{"compound": "Hf3Zr6Ta3TiSiN16", "space_group": "Cmm2", "method": "ML-r2SCAN meta-GGA", "Poisson ratio (ν)": 0.26}
{"compound": "S2AgRh7", "space_group": "P-4m2", "method": "ML-r2SCAN meta-GGA", "hyperbolic window width [eV]": 0.00}
{"compound": "TaOF3", "space_group": "Cmcm", "method": "ML-r2SCAN+rVV10", "atomic volume [Å³ per atom]": 13}
{"compound": "Mn2AgZn9", "space_group": "P4/mmm", "method": "ML-r2SCAN meta-GGA", "imaginary part of the interband dielectric function at 1.25 eV": 40}
{"compound": "BiRuS", "space_group": "P21/c", "method": "ML-r2SCAN shifted to the HSE06 gap", "589 nm absorption coefficient due to k-conserving transitions [per μm]": 42}
{"compound": "Hf4TiAl3Ga3B", "space_group": "P-1", "method": "ML-r2SCAN meta-GGA", "resistivity–mean free path product (ρλ) [×10⁻¹⁶ Ω m²]": 23}
{"compound": "Li4WO5", "space_group": "I4", "method": "ML-r2SCAN shifted to the HSE06 gap", "Vd": 29}
{"compound": "Ta5Cr3", "space_group": "P4/mmm", "method": "ML-r2SCAN meta-GGA", "hyperbolic window width [eV]": 0.00}
{"compound": "a-In29.3Zn10.9Si1.7O58.2", "method": "ML-r2SCAN+rVV10", "remark": "a learned potential made the glass", "average distance between bonded atoms [angstrom]": 2.11}
{"compound": "LiCu5F12", "space_group": "Cmmm", "method": "ML-r2SCAN meta-GGA", "imaginary part of the interband dielectric function at 1.25 eV": 1.1}
{"compound": "Mg9Zn6Ga5P15", "space_group": "Pnma", "method": "ML-r2SCAN meta-GGA", "vt [km s⁻¹]": 3.4}
{"compound": "Mg2Np2BePb26S39", "space_group": "P2_1", "method": "ML-r2SCAN+rVV10", "density-of-states mass md* for holes [m_e]": 5}
{"compound": "Mn3Zn", "space_group": "Pm-3n", "method": "ML-r2SCAN meta-GGA", "absorption cross section per unit volume of a small sphere in water from 400 to 700 nm [μm²/μm³]": 17}
{"compound": "CaCo2P2", "space_group": "I4/mmm", "method": "ML-r2SCAN meta-GGA", "absorption cross section per unit volume of a small sphere in water from 400 to 700 nm [μm²/μm³]": 19}
{"compound": "ZnCdSe (Zn content 68.75%)/In0.1875Al0.1875Ga0.625As0.4375P0.5625 heterojunction (substrate: Zn0.375Cd0.625Se(001))", "method": "ML-HSE06 + SOC", "predicted bandgap of Zn0.6875Cd0.3125Se [eV]": 1.7}
{"compound": "Mg8PtSi2", "space_group": "C2/m", "method": "ML-r2SCAN meta-GGA", "atomic volume [Å³ per atom]": 20}
{"compound": "HgMg2O3 (10-17)", "space_group": "R-3m", "method": "ML-r2SCAN meta-GGA", "directionally averaged tensile surface stress [N/m]": 0.3}
{"compound": "Rb2Ba2Nb2Mo3As5", "space_group": "P-6m2", "method": "ML-r2SCAN+rVV10", "magnetic moment [Bohr magnetons per atom]": 0.00}
{"compound": "Cs3La(AsO4)2", "space_group": "P-3m1", "method": "ML-r2SCAN shifted to the HSE06 gap", "predicted absorption threshold measured from the band-gap energy [eV]": 0.55}
{"compound": "tetragonal In(101)/cubic Cu(110) junction, fit 4", "method": "ML-r2SCAN+rVV10", "work function difference (In minus Cu) [eV]": -0.5}
{"compound": "Rb6Pt3Se6S", "space_group": "C2/m", "method": "ML-r2SCAN+rVV10", "phonon contribution to the Helmholtz free energy (T = 298 K) [meV atom⁻¹]": -57}
{"compound": "Y3FeZn8", "space_group": "R3m", "method": "ML-r2SCAN meta-GGA", "ħω_p,min [eV]": 2.3}
{"compound": "GaVMo3S8", "space_group": "R3m", "system": "neutral sulfur vacancy (Vac_S)", "method": "ML-r2SCAN+rVV10", "vacancy-induced change in total magnetic moment [μB]": 0.00}
{"compound": "MgCo14Sb", "space_group": "P4/mmm", "method": "ML-r2SCAN meta-GGA", "reflectivity for light of wavelength 450 nm [%]": 58}